Formula & Symmetry & Method & Estimated band-gap energy [eV] \\
\hline
EuHfS3 & Pnma & ML-r²SCAN & 0.1 \\
RbBi2 & P3m1 & ML-r²SCAN & 0.0 \\
Lu$_{6}$Mo$_{2}$CrPt$_{9}$ & P2$_{1}$ & ML-r²SCAN & 0.0 \\
ZrNb19Cu21Si & R-3m & ML-r2SCAN+rVV10 & 0.0 \\